## Al$_4$InNi$_{10}$Sn [I4/mcm]
ML-r2SCAN meta-GGA results
root-mean-square Fermi velocity: 3.53 ×10⁵ m/s

## ScZr$_2$P [Cmcm]
ML-r2SCAN meta-GGA results
root-mean-square Fermi velocity: 2.68 ×10⁵ m/s

## Y$_2$TaPd$_4$P$_3$ [P$\bar{4}$m2]
ML-r2SCAN meta-GGA results
root-mean-square Fermi velocity: 2.94 ×10⁵ m/s

## PdAgFe$_4$ [C2/m]
ML-r2SCAN meta-GGA results
root-mean-square Fermi velocity: 5.68 ×10⁵ m/s

## Sr$_2$CeGeSb$_2$Pt$_3$ [P6$_3$mc]
ML-r2SCAN meta-GGA results
root-mean-square Fermi velocity: 3.09 ×10⁵ m/s

## Np$_2$MgPt$_2$ [P4/mbm]
ML-r2SCAN meta-GGA results
root-mean-square Fermi velocity: 2.60 ×10⁵ m/s

## Hf9V3SiMo [P63/mmc]
ML-r2SCAN meta-GGA results
root-mean-square Fermi velocity: 1.55 ×10⁵ m/s

## La$_7$Zn$_2$AuO$_2$ [Cmcm]
ML-r2SCAN meta-GGA results
root-mean-square Fermi velocity: 2.54 ×10⁵ m/s

## La3PtIn3 [C2/m]
ML-r2SCAN meta-GGA results
root-mean-square Fermi velocity: 2.81 ×10⁵ m/s

## Co$_4$SbP$_3$ [Pm]
ML-r2SCAN meta-GGA results
root-mean-square Fermi velocity: 3.67 ×10⁵ m/s

## Zr$_2$AlPt$_3$ [Pbcn]
ML-r2SCAN meta-GGA results
root-mean-square Fermi velocity: 3.41 ×10⁵ m/s

## Ca$_3$Mg$_3$Ag$_{14}$Sn [P2$_1$/m]
ML-r2SCAN meta-GGA results
root-mean-square Fermi velocity: 6.66 ×10⁵ m/s

## Ca2NiIrGe2 [C2/m]
ML-r2SCAN meta-GGA results
root-mean-square Fermi velocity: 3.77 ×10⁵ m/s

## Ni2Al2Ga [C2/m]
ML-r2SCAN meta-GGA results
root-mean-square Fermi velocity: 7.39 ×10⁵ m/s

## Ta$_3$Nb$_4$V [P4/mmm]
ML-r2SCAN meta-GGA results
root-mean-square Fermi velocity: 4.20 ×10⁵ m/s

## Ca$_2$Mg$_3$Au$_2$Gd [Cm]
ML-r2SCAN meta-GGA results
root-mean-square Fermi velocity: 4.10 ×10⁵ m/s

## Ta15Ti5CoPtRh18 [Immm]
ML-r2SCAN meta-GGA results
root-mean-square Fermi velocity: 3.21 ×10⁵ m/s

## CaMnSn2 [P-1]
ML-r2SCAN meta-GGA results
root-mean-square Fermi velocity: 3.46 ×10⁵ m/s

## MgHf$_4$S$_8$ [C2/m]
ML-r2SCAN+rVV10 results
root-mean-square Fermi velocity: 5.08 ×10⁵ m/s

## LaZrSn [P4/nmm]
ML-r2SCAN meta-GGA results
root-mean-square Fermi velocity: 3.47 ×10⁵ m/s

## LiMg4Ag2Pt2 [R-3m]
ML-r2SCAN meta-GGA results
root-mean-square Fermi velocity: 9.2 ×10⁵ m/s

## Sr2Zn3Al [P-6m2]
ML-r2SCAN meta-GGA results
root-mean-square Fermi velocity: 6.01 ×10⁵ m/s

## Be2RuSe4 [C2/m]
ML-r2SCAN meta-GGA results
root-mean-square Fermi velocity: 3.08 ×10⁵ m/s

## Sr$_2$Pt$_3$Ga$_4$Mg [P$\bar{4}$m2]
ML-r2SCAN meta-GGA results
root-mean-square Fermi velocity: 5.80 ×10⁵ m/s